Estimates, from a fitted model

-- ML-estimated volume per atom of Mg$_{5}$Si$_{16}$Ni$_{10}$ is 14.09 Å³

-- ML-estimated volume per atom of Sr$_{2}$TiB$_{2}$O$_{7}$ is 12.00 Å³